La24Se3S21O16 (space group I4/mmm), neutral La vacancy, La-rich / ML-r2SCAN+rVV10 / defect formation energy 8.50 eV
amorphous Hf79Si11La10 oxide / ML-r2SCAN+rVV10 (remark: a learned potential made the glass) / energy of formation ΔE$_f$ -3.66 eV/atom
Ti$_3$Rh$_5$/CdTe(110) Schottky junction / ML-r2SCAN with HSE06 band edges (remark: this method failed a lab check) / n-type Schottky barrier 0.07 eV
Ba2Sr2As2O (space group I4/mmm), at 300 K / ML-r2SCAN+rVV10 / lattice thermal conductivity without isotope scattering 2.15 W m⁻¹ K⁻¹